Formula	Symmetry	System	Functional	Remark	Result
NbV$_3$Ru$_4$	P4/mmm	-	ML-DFT (LDA)	-	modulus of elasticity in shear 95 GPa
Mg$_{0.5}$Cd$_{0.5}$Te/CdTe$_{0.6875}$S$_{0.3125}$ on MgS$_{0.3125}$Te$_{0.6875}$(001)	-	-	ML-HSE06 + spin-orbit coupling	this method failed a lab check	hole barrier from the first layer into the second layer -0.05 eV
CaZrS3	I4/mcm	Ca on Zr's site, in the growth that favours it most	ML-r2SCAN with HSE06 band edges	further charges may be stable	formation energy with the Fermi level at midgap 1.60 eV
W (111)–1L TiS$_3$ interface	-	-	ML-r2SCAN+rVV10	-	ideal work of separation (unrelaxed) 5.54 J m-2